InP/AlAs0.5625Sb0.4375 on InP(110) by ML-HSE06 + spin-orbit coupling (remark: this method failed a lab check) => conduction band offset Ec(AlAs0.5625Sb0.4375) − Ec(InP) 0.57 eV
In0.375Ga0.625As0.8125P0.1875/Ge heterojunction on GaAs(001) by ML-HSE06 + spin-orbit coupling (remark: this method failed a lab check) => conduction band offset Ec(Ge) − Ec(In0.375Ga0.625As0.8125P0.1875) 0.19 eV
In0.25Ga0.75As0.75Sb0.25/Zn0.8125Cd0.125Mg0.0625Te on InP(001) by ML-HSE06 + spin-orbit coupling (remark: this method failed a lab check) => conduction band offset Ec(Zn0.8125Cd0.125Mg0.0625Te) − Ec(In0.25Ga0.75As0.75Sb0.25) 1.10 eV
In0.5625Al0.3125Ga0.125P/GaAs heterojunction on GaAs(001) by ML-HSE06 + spin-orbit coupling (remark: this method failed a lab check) => conduction band offset Ec(GaAs) − Ec(In0.5625Al0.3125Ga0.125P) -0.29 eV
In0.375Al0.5625Ga0.0625As0.25Sb0.75/In0.1875Ga0.8125As on GaSb(001) by ML-HSE06 + spin-orbit coupling (remark: this method failed a lab check) => conduction band offset Ec(In0.1875Ga0.8125As) − Ec(In0.375Al0.5625Ga0.0625As0.25Sb0.75) -1.02 eV
In0.8125Ga0.1875As/Al0.3125Ga0.6875As on InP(001) by ML-HSE06 + spin-orbit coupling (remark: this method failed a lab check) => conduction band offset Ec(Al0.3125Ga0.6875As) − Ec(In0.8125Ga0.1875As) 0.62 eV
In0.125Ga0.875As0.8125P0.1875/In0.25Al0.75P heterojunction on GaAs(110) by ML-HSE06 + spin-orbit coupling (remark: this method failed a lab check) => conduction band offset Ec(In0.25Al0.75P) − Ec(In0.125Ga0.875As0.8125P0.1875) 0.04 eV
In0.5Al0.5As/Hg0.1875Cd0.3125Mg0.5S0.3125Se0.6875 heterojunction on CdTe(110) by ML-HSE06 + spin-orbit coupling (remark: this method failed a lab check) => conduction band offset Ec(Hg0.1875Cd0.3125Mg0.5S0.3125Se0.6875) − Ec(In0.5Al0.5As) 0.15 eV
GaAs0.9375P0.0625/Al0.8125Ga0.1875As0.75Sb0.25 on GaAs(001) by ML-HSE06 + spin-orbit coupling (remark: this method failed a lab check) => conduction band offset Ec(Al0.8125Ga0.1875As0.75Sb0.25) − Ec(GaAs0.9375P0.0625) 0.09 eV
Zn0.1875Cd0.8125Se/Hg0.5Zn0.5S0.3125Se0.6875 heterojunction on InP(001) by ML-HSE06 + spin-orbit coupling (remark: this method failed a lab check) => conduction band offset Ec(Hg0.5Zn0.5S0.3125Se0.6875) − Ec(Zn0.1875Cd0.8125Se) -0.38 eV
In0.25Ga0.75As/Al0.8125Ga0.1875As0.75Sb0.25 heterojunction on InP(001) by ML-HSE06 + spin-orbit coupling (remark: this method failed a lab check) => conduction band offset Ec(Al0.8125Ga0.1875As0.75Sb0.25) − Ec(In0.25Ga0.75As) 0.73 eV
In0.25Al0.0625Ga0.6875As/GaAs0.25Sb0.75 heterojunction on AlAs0.6875Sb0.3125(001) by ML-HSE06 + spin-orbit coupling (remark: this method failed a lab check) => conduction band offset Ec(GaAs0.25Sb0.75) − Ec(In0.25Al0.0625Ga0.6875As) 0.50 eV
GaAs0.75Sb0.25/In0.375Ga0.625P heterojunction on InP(001) by ML-HSE06 + spin-orbit coupling (remark: this method failed a lab check) => conduction band offset Ec(In0.375Ga0.625P) − Ec(GaAs0.75Sb0.25) 0.26 eV
In0.1875Al0.125Ga0.6875As0.5P0.5/Al0.8125Ga0.1875As heterojunction on GaAs(001) by ML-HSE06 + spin-orbit coupling (remark: this method failed a lab check) => conduction band offset Ec(Al0.8125Ga0.1875As) − Ec(In0.1875Al0.125Ga0.6875As0.5P0.5) -0.01 eV
In0.6875Al0.3125As/In0.875Ga0.125As0.1875P0.8125 heterojunction on InP(001) by ML-HSE06 + spin-orbit coupling (remark: this method failed a lab check) => conduction band offset Ec(In0.875Ga0.125As0.1875P0.8125) − Ec(In0.6875Al0.3125As) -0.04 eV
GaAs0.5625Sb0.4375/Al0.9375Ga0.0625P heterojunction on In0.5Al0.5P(110) by ML-HSE06 + spin-orbit coupling (remark: this method failed a lab check) => conduction band offset Ec(Al0.9375Ga0.0625P) − Ec(GaAs0.5625Sb0.4375) -0.20 eV
MgSe/Hg0.4375Zn0.5625S heterojunction on AlAs(001) by ML-HSE06 + spin-orbit coupling (remark: this method failed a lab check) => conduction band offset Ec(Hg0.4375Zn0.5625S) − Ec(MgSe) -1.31 eV
Al0.8125Ga0.1875As0.9375P0.0625/Al0.1875Ga0.8125As heterojunction on GaAs(001) by ML-HSE06 + spin-orbit coupling (remark: this method failed a lab check) => conduction band offset Ec(Al0.1875Ga0.8125As) − Ec(Al0.8125Ga0.1875As0.9375P0.0625) -0.04 eV
Al0.0625Ga0.9375As0.125Sb0.875/In0.5Al0.5As0.25P0.75 heterojunction on InAs(001) by ML-HSE06 + spin-orbit coupling (remark: this method failed a lab check) => conduction band offset Ec(In0.5Al0.5As0.25P0.75) − Ec(Al0.0625Ga0.9375As0.125Sb0.875) 0.00 eV
In0.5Ga0.5P/In0.5Al0.5As0.9375Sb0.0625 heterojunction on GaSb(001) by ML-HSE06 + spin-orbit coupling (remark: this method failed a lab check) => conduction band offset Ec(In0.5Al0.5As0.9375Sb0.0625) − Ec(In0.5Ga0.5P) 0.11 eV
GaAs0.625P0.1875Sb0.1875/Cd0.25Mg0.75S heterojunction on InP(001) by ML-HSE06 + spin-orbit coupling (remark: this method failed a lab check) => conduction band offset Ec(Cd0.25Mg0.75S) − Ec(GaAs0.625P0.1875Sb0.1875) 0.41 eV
InAs/AlAs0.0625Sb0.9375 heterojunction on In0.625Al0.375As(001) by ML-HSE06 + spin-orbit coupling (remark: this method failed a lab check) => conduction band offset Ec(AlAs0.0625Sb0.9375) − Ec(InAs) 1.14 eV
Si0.46875Ge0.53125/Sn on Si0.6875Ge0.3125(001) by ML-HSE06 + spin-orbit coupling (remark: this method failed a lab check) => conduction band offset Ec(Sn) − Ec(Si0.46875Ge0.53125) -0.02 eV
Mg0.3125Cd0.0625Zn0.625O/ZnO heterojunction on Cd0.25Zn0.75O(0001) by ML-HSE06 + spin-orbit coupling (remark: this method failed a lab check) => conduction band offset Ec(ZnO) − Ec(Mg0.3125Cd0.0625Zn0.625O) -0.29 eV